MgZn2Se3 (Cc), Pd on Zn's site, in the growth that favours it most
functional: ML-r2SCAN+rVV10 with HSE06 band edges
remark: further charges may be stable
formation energy for EF in the middle of the band gap: 1.45 eV